Approximate values: calculated results with some random noise added.

Approximate HSE06 hybrid DFT | W on Mo's site next to a vacancy of S in 2H-MoS2 (P63/mmc) | association energy (p-type limit, E_F = E_v, positive = bound) | about -0.07 eV
Our approximate HSE06 hybrid DFT estimate of the association energy ((F_O-Ge_Y)′ formed from F_O^× + Ge_Y′, positive = bound) for a pair made of a germanium substitutional on yttrium and a fluorine substitutional on oxygen (Ge_Y–F_O) in C-type yttrium oxide is 1.41 eV.
When a pair made of a hydrogen interstitial and a fluorine substitutional on oxygen (H_i–F_O) in quartz (silica) (P3_221) is treated with approximate PBE0, the association energy ((F_O-H_i)^× formed from F_O^• + H_i′, positive = bound) is about 3.53 eV.
Approximate HSE06 hybrid DFT predicts the association energy ((Si_N-V_N)^• formed from Si_N^• + V_N^×, positive = bound) for a pair made of a nitrogen-site vacancy and a silicon-on-nitrogen antisite defect (V_N–Si_N) in beta-silicon nitride to be about 0.98 eV.
